ML estimates for real and hypothetical materials (not calculations).

Task: estimate the ML-r²SCAN+rVV10 with HSE06 band edges result for the CuAu (101)–Ga₂O₃ (112̄0) (corundum type) interface.
Answer: n-type Schottky barrier height 0.86 eV